# Estimates from a network trained on simulations for known or invented materials

Zr35Ti36AgAl36 [R-3m, #166] was studied in ML-r2SCAN meta-GGA, where its atomic volume equals 18.6 Å³/atom. Sc2Mn3Ga [P63/mmc, #194] was studied in ML-DFT (PBEsol), where its atomic volume equals 14.2 Å³/atom. La2Sn3Au9 [C222, #21] was studied in ML-r2SCAN meta-GGA, where its atomic volume equals 21.9 Å³/atom. Within ML-r2SCAN meta-GGA, Y3NiSe2 [Immm] is found to have an atomic volume of 23.6 Å³/atom.